Estimates, from a fitted model

For each compound: ML-estimated formation enthalpy [eV atom⁻¹]; ML-estimated total thermal conductivity [W/m·K]; ML-estimated atomic volume [Å³]; ML-estimated highest phonon frequency [cm^-1]; ML-estimated melting point [K]
AgGeNi: -0.11, 25.6, 14.46, 240, 1000
AgSn3: -0.02, 32.4, 24.5, 140, 520
BTi4: -0.32, 18.9, 14.90, 560, 1800
CuKPt: -0.13, 38.4, 21.5, 230, 1100
K2Se5: -0.63, 0.90, 29.8, 250, 620
Co7V11O38: -2.00, 4.05, 11.90, 920, 1200
MnSi2: -0.28, 10.3, 12.21, 480, 1500
ClFeS: -0.81, 4.95, 19.43, 450, 910